Estimated by a model fitted to DFT

1. monoclinic HfO2 [P21/c], Be_i defect as a nearest neighbour of Zr occupying one Hf site: estimated HSE06 (remark: shallow levels aren't counted) transition level above valence band (+2/0) 4.3 eV